tetragonal CaHfGe (#139) by ML-r2SCAN -> K$_0$ 65 GPa
tetragonal YMg$_2$Al (#127), (221) surface plane by ML-r2SCAN -> work function Φ 3.6 eV
rhombohedral CdZn$_2$TeO$_6$ (#146) by ML-r2SCAN -> predicted band gap 1.7 eV
amorphous (SnO$_2$)$_{0.47}$(In$_2$O$_3$)$_{0.205}$(ZnO)$_{0.325}$ by ML-r2SCAN+rVV10 (remark: a learned potential made the glass) -> E$_{form}$ -1.7 eV atom⁻¹
orthorhombic Ag$_2$CdGeTe$_2$Se$_2$ (#42) by ML-r2SCAN and r2SCAN+rVV10 -> static dielectric constant ε$_0$ 13
NdGe3B2 (P6/mmm) by ML-r2SCAN -> rigidity modulus 59 GPa
orthorhombic Zr$_3$NiCu$_2$ (#65), (110) surface plane by ML-RPBE -> DFT-RPBE adsorption energy E$_{ads}$ of H -0.8 eV
orthorhombic LaMg$_2$TaSb$_4$ (#31), Co-for-Mg substitution ($\mathrm{Co_{Mg}}$) by ML-r2SCAN with HSE06 band edges (remark: further charges may be stable) -> acceptor level (0/-) above E$_v$ 0.7 eV